Predictions of a model fitted to DFT (not simulated directly)

glassy Se58Si24Te18; ML-DFT (r2SCAN) (remark: a learned potential made the glass); static dielectric constant: 8.0
glassy MgO-doped WO3 (16 mol% MgO); ML-DFT (r2SCAN) (remark: a learned potential made the glass); static dielectric constant: 10.2
glassy Se39As38Ge23; ML-DFT (r2SCAN) (remark: a learned potential made the glass); static dielectric constant: 12.5
glassy Si0.37C0.28N0.16H0.19 (mass density 2.603 g cm⁻³); ML-DFT (r2SCAN) (remark: a learned potential made the glass); static dielectric constant: 8.7
amorphous Hf90Ni10 oxynitride with 59% N; ML-DFT (r2SCAN) (remark: a learned potential made the glass); static dielectric constant: 25.4
glassy ZnO-WO3-TiO2-In2O3 (molar ratio 61.1:18.9:14.7:5.3); ML-DFT (r2SCAN) (remark: a learned potential made the glass); static dielectric constant: 16.0
amorphous Si74Hf26 oxynitride with 14% N; ML-DFT (r2SCAN) (remark: a learned potential made the glass); static dielectric constant: 6.98
glassy TeO2-ZrO2-Nb2O5 (molar ratio 47.1:46:7); ML-DFT (r2SCAN) (remark: a learned potential made the glass); static dielectric constant: 19.5
glassy Al2O3-B2O3-SiO2 (molar ratio 35.8:26.8:37.4); ML-DFT (r2SCAN) (remark: a learned potential made the glass); static dielectric constant: 5.31
amorphous In56Ta22Y22 oxynitride with 32% N; ML-DFT (r2SCAN) (remark: a learned potential made the glass); static dielectric constant: 21.3
glassy La2O3-SiO2-WO3-Ga2O3 (molar ratio 31.8:40.5:24.3:3.4); ML-DFT (r2SCAN) (remark: a learned potential made the glass); static dielectric constant: 14.6
amorphous Nb43Te30Ni16Ti11 oxide; ML-DFT (r2SCAN) (remark: a learned potential made the glass); static dielectric constant: 22.9
glassy Se49As24Mg19Ge8; ML-DFT (r2SCAN) (remark: a learned potential made the glass); static dielectric constant: 11.7
glassy Hf0.81Ba0.14Al0.05O0.73N0.73; ML-DFT (r2SCAN) (remark: a learned potential made the glass); static dielectric constant: 21.1
glassy Nb2O5-Ta2O5 (32 mol% Ta2O5, balance Nb2O5); ML-DFT (r2SCAN) (remark: a learned potential made the glass); static dielectric constant: 22.5
glassy SnO2-SiO2-ZnO-In2O3 (molar ratio 56.8:27.4:10.5:5.3); ML-DFT (r2SCAN) (remark: a learned potential made the glass); static dielectric constant: 11.6